1. 1L-ZrNCl/Sn(101) interface: ML-r2SCAN+rVV10 with HSE06 band edges (remark: this method failed a lab check) Φ_Bn 0.2 eV